Estimated by a model fitted to DFT

According to ML-estimated r²SCAN+rVV10, P6/mmm TiB2 (10-11) with an I-4 Zr3Te (110) overlayer has a work of separation of 4.16 J/m².
According to ML-estimated r²SCAN+rVV10, P4/nmm Ta2Se (001) with a Fm-3m ScAs (100) overlayer has a work of separation of 0.44 J/m².
According to ML-estimated r²SCAN+rVV10, Fm-3m BaTe (100) with a P6_3/mmc Ti2AlN (0001) overlayer (remark: this method failed a lab check: work of separation) has a work of separation of 1.39 J/m².
At the ML-estimated r²SCAN+rVV10 level, Fm-3m Li3Sb (111) with a P4_2/mnm CoF2 (100) overlayer shows a work of separation of 1.12 J/m².
At the ML-estimated r²SCAN+rVV10 level, Cmcm TiSi2(010) on Fm-3m CdO(100) (remark: this method failed a lab check: work of separation) shows a work of separation of 2.32 J/m².
At the ML-estimated r²SCAN+rVV10 level, F-43m BeTe (110) with a Fm-3m ScSe (100) overlayer (remark: this method failed a lab check: work of separation) shows a work of separation of 0.5 J/m².
According to ML-estimated r²SCAN+rVV10, Pnma PdSi (101) with a Fm-3m NiSi2 (111) overlayer has a work of separation of 2.06 J/m².
At the ML-estimated r²SCAN+rVV10 level, R-3c NdAlO3 (0001) with a Fd-3m LuIr2 (111) overlayer (remark: this method failed a lab check: work of separation) shows a work of separation of 2.04 J/m².
At the ML-estimated r²SCAN+rVV10 level, I4/mcm Cr5B3(112) on P6/mmm VB2(10-12) shows a work of separation of 5.23 J/m².
At the ML-estimated r²SCAN+rVV10 level, P-3m1 MgI2 (0001) with a Fm-3m Yb (100) overlayer (remark: this method failed a lab check: work of separation) shows a work of separation of 0.34 J/m².
At the ML-estimated r²SCAN+rVV10 level, the interface between Pd (111) and NbC (001) (rock salt structure) (remark: this method has passed no lab check, and failed one on pairs that react) shows a work of separation of 3.18 J/m².
At the ML-estimated r²SCAN+rVV10 level, Pnma SrNbO3 (100) with a Pm-3m NbIr3 (100) overlayer shows a work of separation of 3.38 J/m².
At the ML-estimated r²SCAN+rVV10 level, Fm-3m Pd(111) on I-43d Th3Sb4(110) (remark: this method failed a lab check: work of separation) shows a work of separation of 3.24 J/m².
At the ML-estimated r²SCAN+rVV10 level, Fd-3m YPt2(110) on P-421c Pd4Se(001) shows a work of separation of 3.45 J/m².
At the ML-estimated r²SCAN+rVV10 level, F-43m CdS (100) with an I4/mmm ZrH2 (101) overlayer (remark: this method failed a lab check: work of separation) shows a work of separation of 1.73 J/m².
At the ML-estimated r²SCAN+rVV10 level, F-43m CuI (100) with a Pnma GeS (100) overlayer shows a work of separation of 0.38 J/m².